Machine-learning estimates, not calculations

When Pmc21 InGaN2(100) [wurtzite (11-20)] on F-43m GaP(110) is calculated with estimated r2SCAN+rVV10, the interfacial work of separation is 1.4 J m⁻².
When Pnma Cr3C2(001) deposited on P4/mmm NbRu(110) is calculated with estimated r2SCAN+rVV10, the interfacial work of separation is 5.3 J m⁻².
We ran estimated r2SCAN+rVV10 on I4/mmm NbPd3(001) on Fm-3m SrF2(110) (remark: this method failed a lab check: work of separation) and found that its interfacial work of separation is 1.1 J m⁻².
When Pm-3m ScRh3(100) deposited on P42/mnm IrO2(110) is calculated with estimated r2SCAN+rVV10, the interfacial work of separation is 3.9 J m⁻².
We ran estimated r2SCAN+rVV10 on Pd(111) on top of B-terminated aluminium diboride-type VB2(0001) (remark: this method has passed no lab check, and failed one on pairs that react) and found that its interfacial work of separation is 4.1 J m⁻².
When P63/mcm Ti5Si3(10-10) deposited on Pbca HfO2(011) is calculated with estimated r2SCAN+rVV10 (remark: this method failed a lab check: work of separation), the interfacial work of separation is 2.4 J m⁻².
We ran estimated r2SCAN+rVV10 on Pm-3m YMg(100) deposited on Fm-3m SrO(100) (remark: this method failed a lab check: work of separation) and found that its interfacial work of separation is 1.6 J m⁻².
We ran estimated r2SCAN+rVV10 on Fm-3m YP(100) deposited on P63/mmc Re(10-10) and found that its interfacial work of separation is 2.9 J m⁻².
We ran estimated r2SCAN+rVV10 on I-42d ZnCN2(100) deposited on P-3m1 Mg3Sb2(10-11) and found that its interfacial work of separation is 0.6 J m⁻².
We ran estimated r2SCAN+rVV10 on P63/mmc Ti2AlC(0001) deposited on R-3c NdAlO3(10-14) (remark: this method failed a lab check: work of separation) and found that its interfacial work of separation is 2.7 J m⁻².
We ran estimated r2SCAN+rVV10 on P212121 BeO2H2(101) deposited on R-3m KBiS2(10-14) and found that its interfacial work of separation is 0.4 J m⁻².
We ran estimated r2SCAN+rVV10 on Fm-3m Cu(110) deposited on I-42d CuBS2(103) (remark: this method failed a lab check: work of separation) and found that its interfacial work of separation is 1.5 J m⁻².
We ran estimated r2SCAN+rVV10 on P4/mmm FeNi(100) on Fm-3m Rb2PtCl6(111) (remark: this method failed a lab check: work of separation) and found that its interfacial work of separation is 1.3 J m⁻².
When P63/mmc Cd(0001) deposited on Pm-3m Ba3SnO(111) is calculated with estimated r2SCAN+rVV10, the interfacial work of separation is 1.3 J m⁻².
When C2/m CuAl(001) on Fm-3m TbAs(100) is calculated with estimated r2SCAN+rVV10, the interfacial work of separation is 1.7 J m⁻².
We ran estimated r2SCAN+rVV10 on Pm-3m NdHg(100) deposited on Pm-3m Pd3Sn(100) and found that its interfacial work of separation is 3.6 J m⁻².